Learned estimates of DFT results for possibly hypothetical materials

melt-quenched amorphous Al12Co70Si7Zr11 by ML-r2SCAN (remark: a learned potential made the glass) => density 7.5 g/cm³
glassy Ge6S34Te60 by ML-r2SCAN+rVV10 (remark: a learned potential made the glass) => density 4.7 g/cm³
amorphous In55Mg32B7Al6 oxynitride with 29% N by ML-r2SCAN+rVV10 (remark: a learned potential made the glass) => density 5.4 g/cm³
melt-quenched amorphous B18Co61Ta21 by ML-r2SCAN (remark: a learned potential made the glass) => density 11.3 g/cm³
glassy Ba16La5Te79 by ML-r2SCAN+rVV10 (remark: a learned potential made the glass) => density 5.6 g/cm³
melt-quenched amorphous Co25Fe62Hf13 by ML-r2SCAN (remark: a learned potential made the glass) => density 9.4 g/cm³
amorphous Zn66Ti34 oxynitride with 10% N by ML-r2SCAN+rVV10 (remark: a learned potential made the glass) => density 5.0 g/cm³
amorphous Zr58Ti42 oxynitride with 20% N by ML-r2SCAN+rVV10 (remark: a learned potential made the glass) => density 5.0 g/cm³